Estimates from a network trained on simulations for materials that may not exist

- Hg4SiSe6 (space group #9), (33-1) surface plane: ML-r2SCAN+rVV10 ionization energy 5.64 eV
- trimolybdenum silicide (100) deposited on magnesium heptaboride (001): ML-r2SCAN+rVV10 (remark: this method failed a lab check) work of separation per unit area 3.61 J/m^2
- Cs2SnI2Cl2 (space group #139): ML-HSE06 predicted band gap 2.00 eV
- trichromium silicide on gallium nitride (000-1): ML-r2SCAN with HSE06 band edges (remark: this method failed a lab check) ΦBn 0.61 eV